| Compound | Symmetry | Theory | Remark | Result |
|---|---|---|---|---|
| amorphous Al82Ta18 oxide | - | ML-r2SCAN+rVV10 | a learned potential made the glass | density 4.5 g/cm³ |
| a-Hf$_{16}$Se$_{14}$Te$_{70}$ | - | ML-r2SCAN+rVV10 | a learned potential made the glass | density 6.2 g/cm³ |
| Rb$_{2}$Te$_{6}$O$_{4}$Br$_{2}$·2H$_{2}$O | P2$_{1}$/c, No. 14 | ML-r2SCAN+rVV10 | - | predicted band gap 1.7 eV |
| I4/mmm barium orthostannate (001)/I4/mmm bismuth oxyselenide (101) junction | - | ML-r2SCAN+rVV10 with HSE06 band edges | - | valence offset (film less substrate) -1.4 eV |
| Y$_{8}$Si$_{5}$ | I4/mcm, No. 140 | ML-r2SCAN meta-GGA | - | energy of formation -0.7 eV/atom |
| BaCa$_{3}$Ge$_{4}$As$_{8}$ | P6$_{3}$mc, No. 186 | ML-r2SCAN meta-GGA | - | mean linear thermal expansion at 300 K 12 ppm/K |
| CuGaMg$_{2}$(111) surface | P4/mmm, No. 123 | ML-r2SCAN meta-GGA | - | surface energy 0.8 J/m2 |
| Pm-3m NdCd(100) on C2221 Y3TaO7(100), fit 2 | - | ML-r2SCAN+rVV10 with HSE06 band edges | this method failed a lab check; 4f levels left out | electron barrier 0.4 eV |